These calculated values have been blurred a little, so none is exact

beta-Ga2O3, S_O–O_i center by approximate HSE06 → (2−/0) thermodynamic transition level above the valence band edge 3.81 eV
rock-salt TaC, Va_Ta-mediated Ni_Ta diffusion by approximate r²SCAN → 3D migration barrier 3.71 eV
monoclinic ZrO2, Si_Zr–F_i center by approximate HSE06 (remark: Si_Zr–F_i can rearrange into a lower defect; F_i can rearrange into a lower defect) → binding energy Eb for Fermi level in the middle of the gap (> 0 is attractive) 0.75 eV
C-type Y2O3, F_O–H_i center by approximate HSE06 → (−/0) thermodynamic transition level above the valence band edge 5.62 eV
hexagonal La2O3, F_O–O_i center by approximate HSE06 (remark: F_O–O_i(-1) has rearranged away from the named sites; the host may rearrange around F_O–O_i(-3)) → (3−/−) thermodynamic transition level below the conduction band edge 0.49 eV
ordered Hf0.5Zr0.5O2 (Pc, no. 7), Va_O–Va_O center, modeled as an ordered alloy by approximate HSE06 → (2+/4+) thermodynamic transition level above the valence band edge 3.91 eV
zinc-blende InP, S_P–Zn_In center by approximate HSE06 → binding energy Eb for neutral defects (> 0 is attractive) 1.68 eV
cubic CaF2, Na_Ca–F_i center by approximate HSE06 → binding energy Eb for (Na_Ca-F_i)[−] formed from Na_Ca[−] + F_i[0] (> 0 is attractive) 0.42 eV
wurtzite GaN (P63mc), C on Ga's site next to C on Ga's site by approximate HSE06 → (0/+) thermodynamic transition level above the valence band edge 2.45 eV
alpha-SnO (P4/nmm, no. 129), K_Sn–Va_O center by approximate HSE06 → binding energy Eb for Fermi level at the conduction band minimum (> 0 is attractive) -0.14 eV
alpha-quartz SiO2 (P3221, no. 154), C_O–Ge_Si center by approximate HSE06 (remark: C_O–Ge_Si can rearrange into a lower defect) → binding energy Eb for (C_O-Ge_Si)[0] formed from C_O[0] + Ge_Si[0] (> 0 is attractive) 0.82 eV
3C-SiC, Va_Si-mediated Se_Si diffusion, charge state +1, unpaired electrons: 1 by approximate r²SCAN → 3D migration barrier 6.18 eV
HfO2 (Pca21), N on O's site next to Si on Hf's site by approximate HSE06 (remark: N_O–Si_Hf(+5) has rearranged away from the named sites; N_O–Si_Hf(+5) may not be converged; N_O–Si_Hf(+4) has rearranged away from the named sites) → (4+/5+) thermodynamic transition level above the valence band edge 0.57 eV
zinc-blende ZnS (F-43m), Al on Zn's site next to a vacancy of S by approximate HSE06 → binding energy Eb for neutral defects (> 0 is attractive) 1.03 eV
2H-WS2 (P63/mmc, no. 194), Re_W–H_i center by approximate HSE06 → (0/2+) thermodynamic transition level above the valence band edge -0.08 eV
rutile GeO2, aluminum hopping between interstitial positions, charge state +3 by approximate r²SCAN → migration energy barrier along the [0 0 1] direction 0.83 eV
alpha-Al2O3 (R-3c), Ti on Al's site next to interstitial H by approximate HSE06 → (2−/−) thermodynamic transition level above the valence band edge 7.12 eV
diamond cubic Si, B_Si–Pt_Si center by approximate HSE06 → (0/+) thermodynamic transition level above the valence band edge 0.08 eV
wurtzite ZnO, argon hopping between interstitial positions, charge state 0 by approximate r²SCAN → ΔEm for migration in the (0 0 1) plane 0.7 eV
diamond (C), Al_C–N_C center by approximate HSE06 → binding energy Eb for (Al_C-N_C)[2−] formed from Al_C[−] + N_C[−] (> 0 is attractive) 0.71 eV
zircon-type HfSiO4, Va_O–H_i center by approximate HSE06 (remark: the atom fills the vacancy) → (−/+) thermodynamic transition level above the valence band edge 5.43 eV
zinc-blende CdTe (F-43m, no. 216), P_Te–Va_Te center by approximate HSE06 → binding energy Eb for neutral defects (> 0 is attractive) 1.36 eV
cubic GaP, S_P–Va_Ga center by approximate HSE06 (remark: at or just beyond a band edge in HSE06) → (0/+) thermodynamic transition level above the valence band edge -0.55 eV
garnet Y3Al5O12, tantalum hopping between interstitial positions, charge state +5 by approximate r²SCAN (remark: In r2SCAN a form with the displaced host atom further from the guest, or the host further rearranged, lies up to 0.5 eV below the lowest compact form) → 3D migration barrier 2.1 eV